Approximate values from a learned model (not first-principles results).

* BaO(100)/BaNiF<sub>6</sub>(11-20) interface: ML-r2SCAN+rVV10 interface dipole potential -3.48 eV
* PtGe<sub>2</sub>(110)/Ca<sub>2</sub>Si(011) interface: ML-r2SCAN+rVV10 interface dipole potential 1.95 eV
* Al(111)/ZnMg<sub>2</sub>N<sub>2</sub>(0001) (P-3m1) interface: ML-r2SCAN+rVV10 interface dipole potential 1.53 eV
* C2/m CoGe(001) on Cmcm La3TaO7(110): ML-r2SCAN+rVV10 interface dipole potential 1.75 eV
* C2221 Y3TaO7(110) on F-43m GaAs(110): ML-r2SCAN+rVV10 interface dipole potential -1.07 eV
* HgI<sub>2</sub>(001)/BaSnO<sub>3</sub>(110) interface: ML-r2SCAN+rVV10 interface dipole potential -0.24 eV
* ScTaO<sub>4</sub>(110)/ZrGeO<sub>4</sub>(001) interface: ML-r2SCAN+rVV10 interface dipole potential -0.25 eV
* Cs<sub>2</sub>S<sub>3</sub>(110)/GaAs(111)B interface, fit 2: ML-r2SCAN+rVV10 interface dipole potential -1.84 eV